Surrogate-model predictions

A Be_Al-Cr_i pair in alpha-Al2O3 (R-3c, No. 167) was studied in estimated HSE06 (remark: shallow levels aren't counted), where its trap level Et − Ev (+/0) equals 4.21 eV.